A fitted model's guesses for materials that may not exist

Calculations on Co3Mo(PO4)4 in Pm with ML-r²SCAN+U yield a Curie-Weiss temperature θCW of -102 K.